formula  symmetry  system  functional  remark  result
Cr2Ru5Zn3  #63  (010) slab  ML-RPBE  -  RPBE-calculated chlorine adsorption energy ΔE_Cl* -0.9 eV
bixbyite-type Y2O3(110)–Sc(0001) interface  -  -  ML-r²SCAN+rVV10  this method failed a lab check  interface separation energy 1.7 J/m^2